Rough figures, taken from calculations and perturbed at random

Task: estimate the approximate HSE06 result for Lu on the Hf site in monoclinic HfO2 (P21/c).
Answer: +1/0 level relative to the VBM -0.11 eV